# Output of a DFT surrogate for materials that may not exist

When ZrAg deposited on c-BN(110) is calculated with ML-DFT (r2SCAN), the interface energy is 2.66 J/m².
We ran ML-DFT (r2SCAN) on ZrGa2 deposited on CdTe(001) and found that its interface energy is 0.64 J/m².
When Zr5Pb3 deposited on Ge(111) is calculated with ML-DFT (r2SCAN), the interface energy is -0.34 J/m².
When Zr3Ga2 deposited on F-terminated diamond(111) is calculated with ML-DFT (r2SCAN), the interface energy is -4.21 J/m².